Estimated by a model fitted to DFT

- alpha-Al2O3, complex of substitutional germanium on the aluminum sublattice and interstitial manganese: estimated HSE06 neutral-state association energy 1.84 eV
- zinc-blende ZnTe, silver on the zinc site paired with germanium at a zinc site: estimated HSE06 binding energy (positive if they attract) (Fermi level at mid-gap) 0.16 eV
- monoclinic ZrO2 in P21/c, Sc substituting for Zr next to a vacancy on the Zr sublattice: estimated HSE06 (remark: shallow levels aren't counted) transition level for -2/-3 relative to the VBM 2.16 eV
- wurtzite AlN, substitutional Zn on the Al site next to Te occupying one N site: ML-predicted HSE06 binding energy of the complex formed via Te_N(+2) + Zn_Al(0) → Te_N–Zn_Al(+2) 2.17 eV
- molybdenite (MoS2) in P63/mmc, nearest-neighbour pair of K at an interstitial site and Ti on the Mo sublattice: estimated HSE06 (remark: shallow levels aren't counted) E(0/-1) − E_VBM 0.25 eV
- zinc-blende SiGe in F-43m, first-neighbour pair formed by one Se atom in place of a host Si atom and the Mg_Ge substitutional defect, an ordered alloy: estimated HSE06 (remark: shallow levels aren't counted) transition level above valence band (0/-1) 1.09 eV
- C in No. 227, vanadium in an interstitial position neighboring tin on a lattice site: estimated HSE06 hybrid DFT Eb (energy released on pairing) for Fermi level in the middle of the gap 1.06 eV
- beta-Ga2O3 in C2/m, V_Ga defect immediately neighbouring I at a site normally held by O: ML-HSE06 binding energy of the pair in charge state +3 4.71 eV
- α-quartz SiO2, single Si vacancy directly beside the P_O substitutional defect: ML-HSE06 binding energy (positive if they attract) (Fermi level at the valence band's top) 11.7 eV
- β-Si3N4, C_Si-Na_i pair: ML-predicted HSE06 (remark: shallow levels aren't counted) -1/-3 level, VBM-referenced 4.81 eV
- Hf0.5Zr0.5O2 in hafnia's polar orthorhombic form, with Hf and Zr in alternate (001) planes, As on Zr's site next to Ga on Hf's site: ML-estimated HSE06 (remark: shallow levels aren't counted) +1/0 transition level relative to the CBM (downward) 4.86 eV
- hexagonal La2O3, Ge on the La site beside substitutional Be on the La sublattice: estimated HSE06 (remark: shallow levels aren't counted) +2/0 thermodynamic level below the CBM 4.21 eV
- 4H-SiC, complex of Cu at an interstitial site and substitutional S on the C site at nearest-neighbour separation: ML-estimated HSE06 Fermi-level-dependent binding energy at the conduction band's bottom 0.8 eV
- monoclinic HfO2, Sn on Hf's site next to Te on O's site: ML-HSE06 defect-pair binding energy for Sn_Hf(0) + Te_O(0) → Sn_Hf–Te_O(0) 0.78 eV
- Si in Fd-3m, +2 state of Pt on interstitial sites, diamond-cubic: surrogate r2SCAN long-range migration barrier 0.71 eV
- cubic BN, complex of a C_N substitution and a Cr_i interstitial: ML-estimated HSE06 binding energy (positive if they attract) (Fermi level at the conduction band's bottom) 0.18 eV